ML-r2SCAN+rVV10 gives the silver(111)–monazite-structured lanthanum phosphate (001) interface (remark: this method failed a lab check) a work of separation of 0.57 J/m². ML-r2SCAN+rVV10 gives the (010) surface of Pd5Te8Se2 (space group Cm) a work function of 5.01 eV. an ML model of a dielectric-dependent hybrid + spin-orbit coupling gives the CaHf₀.₅Zr₀.₅O₃/LaLu₀.₅In₀.₅O₃ heterojunction, strained to GdScO₃ (001) (remark: this method failed a lab check) a hole barrier from the first layer into the second of -0.82 eV. ML-r2SCAN with HSE06 band edges predicts that Geᵢ in Ge₈Mg₂Si₉ (space group P2₁/c, #14) (in the growth that favours it most) (remark: further charges may be stable) has a formation energy with Fermi level in mid gap of 2.23 eV. ML-r2SCAN gives B₄CrMo₃ (space group Imm2, #44) a plasma frequency of 3.55 eV. ML-r2SCAN predicts that the HfOTi(010) surface (space group P2₁/c, #14) has a work function of 3.63 eV. ML-r2SCAN gives BiFe₂SbZr₂ (space group Pm, #6) a hole mass of 1.34 m_e. ML-r2SCAN gives Ca₂InScSe₅ (space group Cmc2₁, #36) a mean lattice thermal conductivity with one isotope of each element at 300 K by the Boltzmann equation in r2SCAN of 1.03 W/(m K). ML-HSE06 predicts that the (101) surface of GeO2 (space group P42/mnm) (from the bulk band edges) has an ionization potential of 8.87 eV. ML-r2SCAN predicts that the a-SiO₂/a-HfO₂ interface with Ag–Li oxide interlayer (cation ratio 75:25) (remark: a learned potential made the glass; this method failed a lab check; the HfO2 is largely crystalline) has a threshold shift of -0.979 V. ML-r2SCAN+rVV10 with HSE06 band edges gives monolayer SnS2 on IrO2(110) (remark: this method failed a lab check) an electron barrier of 0.91 eV. ML-r2SCAN predicts that neutral V_N in CaHf₃N₄ (space group P6₃/mmc, #194) (N-rich) has a defect formation energy of 4.03 eV. ML-HSE06 predicts that Bi₂SiTe₄ (space group I-4, #82) has an electronic permittivity of 19.7. ML-HSE06 gives Ni₂Zn (space group I4₁/amd, #141) a predicted band gap of 0.00 eV. ML-r2SCAN gives BiGd₃O₆ (space group R32, #155) a mean electron mass of 1.70 electron masses. ML-r2SCAN gives B₆N₃Pd₂Se (space group I4/mmm, #139) a plasma frequency of 3.61 eV. ML-r2SCAN predicts that the (010) surface of MnThSe3 (space group Cmcm) has a surface energy of 0.54 J/m². ML-r2SCAN+rVV10 predicts that a-Ge₄₃Sb₁₉Te₃₈ (remark: a learned potential made the glass) has a formation energy of 0.09 eV/atom. ML-PBEsol predicts that the Re₅Rh₃W(01-12) surface (space group R-3m, #166) has a surface energy of 3.13 J/m². ML-r2SCAN gives the Al₈Cu₃₀Fe₃Ge₄(101) surface (space group Pmm2, #25) a surface energy of 1.49 J/m². ML-r2SCAN+U gives Sr7NiRu8F48 (space group C2) (remark: without LO-TO splitting) a top optical phonon of 657 cm⁻¹. ML-r2SCAN+rVV10 with HSE06 band edges predicts that zinc diphosphide (001) [P4₃2₁2]/KYS₂(10-14) [R-3m] has a valence offset (film less substrate) of 1.09 eV. ML-r2SCAN predicts that palladium diantimonide in contact with aluminum antimonide (110) has an interface energy of 0.72 J/m². ML-r2SCAN+rVV10 with HSE06 band edges predicts that the nickel monoaluminide (110)–gallium oxide (010) (β-gallia type) interface has an electron barrier of 0.78 eV. ML-r2SCAN predicts that N₈NaTi₆Y (space group Fm-3m, #225) has a bulk modulus of 244 GPa. ML-r2SCAN+rVV10 gives the Ni₄Pt₈Y(107) surface (space group I4/mmm, #139) a surface energy of 2.09 J/m². ML-r2SCAN+rVV10 gives monolayer SnS on NbN(100) a unrelaxed work of separation of 1.60 J/m². ML-HSE06 + spin-orbit coupling gives CdS0.25Te0.75/Cd0.9375Mg0.0625Te on CdTe(001) (remark: this method failed a lab check) an electron barrier from the first layer into the second of 0.32 eV. ML-r2SCAN predicts that H₂IrK₄LiSn₃ (space group I4mm, #107) has a mean electron mass of 0.56 electron masses. ML-r2SCAN+rVV10 predicts that zirconium triselenide monolayer in contact with tantalum(111) has a unrelaxed work of separation of 5.35 J/m². an ML model of the study of adsorption in HSE06+D4 (starting from r2SCAN's structures) gives the (021) surface of SrNiP (space group Cmmm) an adsorption energy of COOH by HSE06+D4 of -2.05 eV. ML-PBEsol predicts that Ag₃Y₅ (space group P4/mmm, #123) has a resistivity at 300 K of 51 μΩ cm.